amorphous Bi<sub>2</sub>O<sub>3</sub>–TiO<sub>2</sub>–Ga<sub>2</sub>O<sub>3</sub>–SiO<sub>2</sub> (24.6 mol% Bi<sub>2</sub>O<sub>3</sub>, 43.7 mol% TiO<sub>2</sub>, 16.2 mol% Ga<sub>2</sub>O<sub>3</sub>, 15.5 mol% SiO<sub>2</sub>)
functional: ML-r2SCAN with HSE06's shift
remark: a learned potential made the glass; this method failed a lab check
predicted Tauc band gap: 3.87 eV

LaScO<sub>3</sub>–LaSc<sub>x</sub>Y<sub>1−x</sub>O<sub>3</sub> (x = 0.75) heterointerface, strained to CaZr<sub>0.75</sub>Hf<sub>0.25</sub>O<sub>3</sub> (001)
functional: an ML model of a dielectric-dependent hybrid+SOC
remark: this method failed a lab check
valence band offset E<sub>v</sub>(LaScO<sub>3</sub>) − E<sub>v</sub>(LaSc<sub>0.75</sub>Y<sub>0.25</sub>O<sub>3</sub>): -0.03 eV

Y<sub>4</sub>ZnS<sub>3</sub> (P6<sub>3</sub>/mmc)
functional: ML-DFT (r2SCAN)
formation enthalpy: -1.77 eV atom⁻¹

C<sub>6</sub>H<sub>18</sub>F<sub>4</sub>SiP<sub>2</sub> (Cmcm)
functional: ML-hybrid DFT (HSE06)
predicted electronic band gap: 6.95 eV

ZnB3As3Se (R3m), (20-25) surface
functional: an ML model of the study of adsorption in HSE06+D4 (starting from r2SCAN's structures)
E<sub>ads</sub>(H) from HSE06+D4: -0.25 eV

monolayer WSSe (Se side down) on RuAl(110)
functional: ML-r2SCAN+rVV10
unrelaxed work of separation W<sub>sep</sub>: 1.12 J/m^2

Zr3Ta3N (Fd-3m), (111) surface
functional: ML-RPBE
DFT (RPBE) adsorption energy for O*: -3.19 eV

Ba2MgTeO6 (Fm-3m)
functional: ML-DFT (r2SCAN)
average linear thermal expansion coefficient at 300 K: 11.3 ×10⁻⁶ K⁻¹